Output of a DFT surrogate for materials that may not exist (not simulated directly):

TiAl3(112)/CdTe(110) stack; ML-r2SCAN+rVV10 with HSE06 band edges (remark: this method failed a lab check); electron barrier 0.07 eV
Ba2Nb5O9(001)/RbTbSe2(10-14) stack, fit 2; ML-r2SCAN+rVV10 with HSE06 band edges (remark: this method failed a lab check; 4f levels left out); electron barrier 0.93 eV
Pt(111)/KLaO2(0001) stack; ML-r2SCAN+rVV10 with HSE06 band edges (remark: this method failed a lab check); electron barrier 4.38 eV
Pm-3m Ti3AlN(100) on R-3m Bi2Te2Se(0001); ML-r2SCAN+rVV10 with HSE06 band edges (remark: this method failed a lab check); electron barrier -0.73 eV
HfTe3(001)/AlInP2(100) [zincblende (110)] stack; ML-r2SCAN+rVV10 with HSE06 band edges (remark: this method failed a lab check); electron barrier 1.56 eV
Ti5Se4(100)/YScO3(001) stack; ML-r2SCAN+rVV10 with HSE06 band edges (remark: this method failed a lab check); electron barrier 2.46 eV
P63/mmc NiSb(10-10) on P2/c LuTaO4(010); ML-r2SCAN+rVV10 with HSE06 band edges (remark: this method failed a lab check); electron barrier 1.73 eV
Pt3Ge(101)/Ba2PbO4(001) stack; ML-r2SCAN+rVV10 with HSE06 band edges (remark: this method failed a lab check); electron barrier 0.00 eV
bcc W(100)/Bi12GeO20(100) stack, fit 2; ML-r2SCAN+rVV10 with HSE06 band edges (remark: this method failed a lab check); electron barrier 0.79 eV
NdS(100)/MgO(100) stack, fit 2; ML-r2SCAN+rVV10 with HSE06 band edges (remark: this method failed a lab check; 4f levels left out); electron barrier 2.26 eV
NbP(101)/KF(100) stack; ML-r2SCAN+rVV10 with HSE06 band edges (remark: this method failed a lab check); electron barrier 2.36 eV
ThGe(100)/Cu3VSe4(100) stack; ML-r2SCAN+rVV10 with HSE06 band edges (remark: this method failed a lab check); electron barrier 0.52 eV
Ca(111)/B6P(0001) stack; ML-r2SCAN+rVV10 with HSE06 band edges (remark: this method failed a lab check); electron barrier 1.04 eV
CoAl(100)/Cu2ZnSnSe4(100) stack; ML-r2SCAN+rVV10 with HSE06 band edges (remark: this method failed a lab check); electron barrier 0.17 eV
Ir2P(111)/Ba2SnO4(001) stack; ML-r2SCAN+rVV10 with HSE06 band edges (remark: this method failed a lab check); electron barrier 1.48 eV
WN(10-10)/As2O5(100) stack; ML-r2SCAN+rVV10 with HSE06 band edges (remark: this method failed a lab check); electron barrier 0.04 eV
Fm-3m ThGe(100) on Pnma YFeO3(001); ML-r2SCAN+rVV10 with HSE06 band edges (remark: this method failed a lab check); electron barrier 0.98 eV
Pt(100)/AgGaS2(101) stack; ML-r2SCAN+rVV10 with HSE06 band edges (remark: this method failed a lab check); electron barrier 1.08 eV
BaAg2(011)/MgSe2(100) stack; ML-r2SCAN+rVV10 with HSE06 band edges (remark: this method failed a lab check); electron barrier 1.00 eV
TbHg(110)/SrCaSn(101) stack; ML-r2SCAN+rVV10 with HSE06 band edges (remark: this method failed a lab check; 4f levels left out); electron barrier 0.16 eV
LaPd3(100)/LiH(100) stack; ML-r2SCAN+rVV10 with HSE06 band edges (remark: this method failed a lab check); electron barrier 1.30 eV
ScS(100)/YScO3(001) stack; ML-r2SCAN+rVV10 with HSE06 band edges (remark: this method failed a lab check); electron barrier 2.14 eV
Fm-3m TiN(100) on F-43m AlAs(110); ML-r2SCAN+rVV10 with HSE06 band edges (remark: this method failed a lab check); electron barrier 0.95 eV
P63/mmc PtSn(10-10) on Pm-3m KTaO3(110), fit 2; ML-r2SCAN+rVV10 with HSE06 band edges (remark: this method failed a lab check); electron barrier -0.22 eV